amorphous Se-Te-Sb-W (10 at.% Te, 6 at.% Sb and 6 at.% W, balance Se) by ML-r²SCAN+rVV10 (remark: a learned potential made the glass) => Young's modulus 14.9 GPa
Cmcm CaAg(010) on P63/mmc Mo2GaC(0001), fit 2 by ML-r²SCAN+rVV10 (remark: this method failed a lab check) => work of separation 2.40 J/m²